Estimates, from a fitted model

# ML-estimated heat of formation [eV/atom]; ML-estimated polycrystalline shear modulus [GPa]
Ni-Pd compound Ni₄Pd: -0.03, 73
Mo₃W₂C₅ (molybdenum tungsten carbide): -0.22, 275
Sn-Pd compound Sn₉Pd₁₃ [P-3m1, no. 164]: -0.63, 38.3
CuH₄ (copper hydride): 0.20, 19.2
Al-Ag compound Al₉Ag₂ [P2₁/c, no. 14]: -0.06, 31.5
Na-Ti compound NaTi₂: 0.11, 21.6
Ca5Nb4Se3O21: -2.6, 35.2
Dy₀.₀₂Ho₀.₉₈PO₄: -3.4, 67